{"formula": "PdGdGa2", "sg": "R-3m", "xc": "ML-r2SCAN", "solar absorptivity of the opaque material [%]": 42.4}
{"formula": "PbSiO4", "sg": "I4_1md", "xc": "ML-r2SCAN", "K/μ": 2.19}
{"formula": "Ca6Ga4Co4Cu8Pd3", "sg": "R3", "xc": "ML-r2SCAN", "imaginary part of the interband dielectric function at 1 eV": 39.4}
{"formula": "Rb2PtBr4", "sg": "Cmce", "xc": "ML-r2SCAN shifted to the HSE06 gap", "refractive index at 589 nm for light polarized along c": 1.84}
{"formula": "Y5Hf2Cu2Re6Ir2", "sg": "P6_3/mmc", "xc": "ML-r2SCAN", "second-order elastic constant C13 [GPa]": 121}
{"formula": "AlVO4", "sg": "P2/c", "case": "temp. 300 K", "xc": "ML-r2SCAN+U", "median speed of heat-carrying phonons [km s⁻¹]": 4.31}
{"formula": "LiZnN", "sg": "F-43m", "xc": "ML-r2SCAN", "hole–LO-phonon Fröhlich coupling αh": 1.02}
{"formula": "SrCaO2", "sg": "Pnma", "case": "Li incorporated on the Ca sublattice (Li(Ca)), growth conditions giving the lowest defect formation energy", "xc": "ML-r2SCAN with HSE06 band edges", "remark": "further charges may be stable", "formation energy in the 0 charge state with the Fermi level at the valence band maximum [eV]": 1.20}